{"formula": "WMo₂Se₆", "sg": "P3m1, trigonal", "xc": "ML-HSE06", "electronic permittivity": 11.6}
{"formula": "Rb2SnW3O12", "sg": "C2", "xc": "ML-HSE06", "electronic permittivity": 3.77}
{"formula": "LaC₂BrO₆", "sg": "C2/c, monoclinic", "xc": "ML-r2SCAN", "electronic permittivity by r2SCAN": 3.06}
{"formula": "Mn(SO₄)F", "sg": "C2/c, monoclinic", "xc": "ML-HSE06", "electronic permittivity": 3.11}
{"formula": "Ca8TeSe7", "sg": "C2", "xc": "ML-r2SCAN", "electronic permittivity by r2SCAN": 5.20}
{"formula": "GeWO₅", "sg": "I-4, tetragonal", "xc": "ML-r2SCAN", "electronic permittivity": 4.53}
{"formula": "Cd₂Zn₂PSeOBr", "sg": "P222₁, orthorhombic", "xc": "ML-r2SCAN", "electronic permittivity by r2SCAN": 5.90}
{"formula": "CoSnNb₂O₈", "sg": "C2/m, monoclinic", "xc": "ML-HSE06, on the structure from r²SCAN+U", "electronic permittivity": 4.97}